palladium silver phosphide (Pd2AgP4) [R-3m] by ML-r²SCAN -> ρ × λ (worst axis) 23.8 ×10⁻¹⁶ Ω m²